Estimates for ideal, clean interfaces

Calculations on hexagonal PtSb(101̄0) deposited on cubic LiBr(100) with surrogate r2SCAN+rVV10 (remark: this method failed a lab check: work of separation) yield a work of separation of 0.23 J/m². Calculations on Fm-3m Pt(100) on P-3m1 SrMg2Bi2(10-11) with surrogate r2SCAN+rVV10 (remark: this method failed a lab check: work of separation) yield a work of separation of 2.54 J/m². Calculations on cubic Ca(100) deposited on cubic MgAu(110) with surrogate r2SCAN+rVV10 yield a work of separation of 1.62 J/m². Calculations on C11b TaNi₂(112) deposited on cubic CsBr(110) with surrogate r2SCAN+rVV10 (remark: this method failed a lab check: work of separation) yield a work of separation of 0.84 J/m². With surrogate r2SCAN+rVV10, we obtain for R-3m Pt2Te3(0001) on Cmcm YGe3(001) a work of separation of 0.85 J/m². With surrogate r2SCAN+rVV10, we obtain for cubic LaS(100) deposited on tetragonal Ti₅Se₄(110) a work of separation of 0.96 J/m². With surrogate r2SCAN+rVV10, we obtain for Cmcm SrSn(010) on R-3c Ga2O3(10-11) (remark: this method failed a lab check: work of separation) a work of separation of 1.45 J/m². With surrogate r2SCAN+rVV10, we obtain for perovskite Ti₃AlN(100) deposited on cubic SrS(100) (remark: this method failed a lab check: work of separation) a work of separation of 1.19 J/m². With surrogate r2SCAN+rVV10, we obtain for tetragonal Ti₅Si₄(100) deposited on tetragonal Pt₂Si(101) a work of separation of 3.73 J/m². With surrogate r2SCAN+rVV10, we obtain for CrB-type TaB(111) deposited on tetragonal Cu₂HgSiTe₄(001) (remark: this method failed a lab check: work of separation) a work of separation of 1.79 J/m². With surrogate r2SCAN+rVV10, we obtain for the Be(0001)–Si-terminated La₂SiO₅(010) (X1 oxyorthosilicate structure) interface (remark: this method failed a lab check: a work of adhesion's change between two substrates) a work of separation of 0.77 J/m². Calculations on Pm-3m LuPd(100) on Fm-3m LaS(100) with surrogate r2SCAN+rVV10 yield a work of separation of 1.53 J/m².